Estimates for ideal, clean interfaces

## tetragonal InBi (001)/trigonal Pd3P2S8 (0001)
ML-estimated r2SCAN+rVV10 results
remark: this method failed a lab check: work of separation
W_sep: 0.2 J/m²

## hexagonal Zr (10-10)/monoclinic BiO2 (100)
ML-estimated r2SCAN+rVV10 results
remark: this method failed a lab check: work of separation
W_sep: 7.3 J/m²

## Fm-3m Cu(111) on P63/mmc SrCuAs(10-12)
ML-estimated r2SCAN+rVV10 results
remark: this method failed a lab check: work of separation
W_sep: 1.8 J/m²

## tetragonal Cu2CdSiTe4 (110)/tetragonal Cu2ZnSiTe4 (110)
ML-estimated r2SCAN+rVV10 results
W_sep: 1.2 J/m²

## Pnma FeB(001) on P42/mnm GeO2(100)
ML-estimated r2SCAN+rVV10 results
remark: this method failed a lab check: work of separation
W_sep: 1.4 J/m²

## tetragonal HfO2 (101)/orthorhombic InI (001)
ML-estimated r2SCAN+rVV10 results
W_sep: 0.5 J/m²

## cubic DyH2 (110)/cubic LaMg (100)
ML-estimated r2SCAN+rVV10 results
W_sep: 1.4 J/m²

## NiAl(110) on Mg-ended KMgF3(001) (cubic perovskite structure)
ML-estimated r2SCAN+rVV10 results
remark: this method failed a lab check: a work of adhesion's change between two substrates
W_sep: 0.6 J/m²

## rhombohedral RbNdSe2 (10-14)/orthorhombic GeS (100)
ML-estimated r2SCAN+rVV10 results
W_sep: 0.4 J/m²

## tetragonal NbAs (001)/rhombohedral CrI3 (0001)
ML-estimated r2SCAN+rVV10 results
remark: this method failed a lab check: work of separation
W_sep: 1.6 J/m²

## cubic ZnS (100)/cubic NaCl (100)
ML-estimated r2SCAN+rVV10 results
W_sep: 0.5 J/m²

## interface between TiAl (101) and ZrSiO4 (101)
ML-estimated r2SCAN+rVV10 results
remark: this method failed a lab check: a work of adhesion's change between two substrates
W_sep: 1.7 J/m²

## hexagonal Mg (10-10)/orthorhombic BiCuS2 (001)
ML-estimated r2SCAN+rVV10 results
remark: this method failed a lab check: work of separation
W_sep: 1.4 J/m²

## Fm-3m ScSb(100) on Fm-3m ErAs(100)
ML-estimated r2SCAN+rVV10 results
W_sep: 1.5 J/m²

## Ca(111) on MoB(112) (α-MoB structure)
ML-estimated r2SCAN+rVV10 results
remark: this method has passed no lab check, and failed one on pairs that react
W_sep: 2.7 J/m²

## I4/mmm In(101) on P4/nbm BaAl2Te4(100)
ML-estimated r2SCAN+rVV10 results
remark: this method failed a lab check: work of separation
W_sep: 0.3 J/m²

## F-43m HoNiSb(110) on Fm-3m Rb2Te(110)
ML-estimated r2SCAN+rVV10 results
W_sep: 0.8 J/m²

## cubic CuBr (100)/tetragonal AgIn5Se8 (001)
ML-estimated r2SCAN+rVV10 results
W_sep: 0.5 J/m²

## P2/c ZnWO4(110) on F-43m BN(110)
ML-estimated r2SCAN+rVV10 results
W_sep: 0.8 J/m²

## cubic K (111)/cubic YZn (111)
ML-estimated r2SCAN+rVV10 results
W_sep: 0.9 J/m²

## Fm-3m Cu(100) on C2/c SnNb2O6(100)
ML-estimated r2SCAN+rVV10 results
remark: this method failed a lab check: work of separation
W_sep: 0.9 J/m²

## tetragonal PdHg (101)/orthorhombic Li2PdO2 (011)
ML-estimated r2SCAN+rVV10 results
remark: this method failed a lab check: work of separation
W_sep: 0.8 J/m²

## interface between Os (0001) and N-terminated tungsten carbide-structured TaN (10−12)
ML-estimated r2SCAN+rVV10 results
remark: this method has passed no lab check, and failed one on pairs that react
W_sep: 3.1 J/m²

## interface between Cu (111) and La2SiO5 (−101)
ML-estimated r2SCAN+rVV10 results
remark: this method failed a lab check: a work of adhesion's change between two substrates
W_sep: 0.9 J/m²